Properties predicted by machine learning for real and hypothetical materials (not calculations)

We ran ML-r²SCAN+rVV10 on zinc beryllium sulfide (ZnBe₄S₅) (I4̄) and found that its shear modulus G is 60 GPa. When the In (101)/NaCl (001) interface is calculated with ML-r²SCAN+rVV10 with HSE06 band edges, the Schottky barrier height for electrons is 2.71 eV. We ran ML-r²SCAN+rVV10 on La₂O₃-doped ZrO₂ glass (18.3 mol% La₂O₃) (remark: a learned potential made the glass) and found that its density is 5.74 g/cc. When BaAc6Mg3Ni2O15 (P2/m) is calculated with ML-r²SCAN, the hole mass is 2.61 m0.